Estimates for ideal, clean interfaces

| crystal | method | remark | work of separation [J/m²] |
|---|---|---|---|
| orthorhombic HfSi$_{2}$(010) on top of cubic Sr$_{3}$BiN(110) | ML-r²SCAN+rVV10 | this method failed a lab check: work of separation | 1.38 |
| tetragonal Sn(101) on top of hexagonal C(0001) | ML-r²SCAN+rVV10 | - | 0.33 |
| cubic YAg(110) on top of rhombohedral IrF$_{3}$(01$\bar{1}$2) | ML-r²SCAN+rVV10 | this method failed a lab check: work of separation | 3.53 |
| P-6m2 NbN(10-10) on I4/m Ti4O5(100) | ML-r²SCAN+rVV10 | - | 2.76 |
| Pm-3m YPt3(110) on F-43m AlAs(110) | ML-r²SCAN+rVV10 | this method failed a lab check: work of separation | 3.08 |
| cubic Ti$_{3}$AlN(100) on top of orthorhombic AgCuS(010) | ML-r²SCAN+rVV10 | this method failed a lab check: work of separation | 2.59 |
| hexagonal Ti$_{2}$AlN(0001) on top of cubic CoSi(111) | ML-r²SCAN+rVV10 | - | 5 |
| hexagonal Nd(0001) on top of tetragonal Nb$_{5}$Se$_{4}$(110) | ML-r²SCAN+rVV10 | - | 1.94 |